Surrogate-model predictions

Formula; Method; Remark; Interfacial work of separation [J m-2]
Fm-3m thorium(111)/P6_3/mmc chromium antimonide (0001) junction; estimated r2SCAN+rVV10; -; 2.46
Fm-3m barium fluoride (110)/I-42d silver indium selenide (110) junction; estimated r2SCAN+rVV10; -; 0.59
P4/mmm platinum manganese (110)/R32 nickel subsulfide (10-11) junction; estimated r2SCAN+rVV10; -; 2.19
Cmc2_1 barium magnesium fluoride (010)/Fm-3m germanium telluride (100) junction; estimated r2SCAN+rVV10; -; 0.33
I4/mcm pentavanadium trisilicide (101)/P-3m1 BaMg2As2(0001) junction; estimated r2SCAN+rVV10; this method failed a lab check: work of separation; 1.65
Pm-3m TiRe(111)/F-43m gallium phosphide (110) junction; estimated r2SCAN+rVV10; this method failed a lab check: work of separation; 3.52
magnesium(0001)–tungsten dioxide (100) interface; estimated r2SCAN+rVV10; this method has passed no lab check, and failed one on pairs that react; 1.53
P6_3/mmc PtSn(10-11)/P4/mmm iron palladium (101) junction; estimated r2SCAN+rVV10; -; 2.68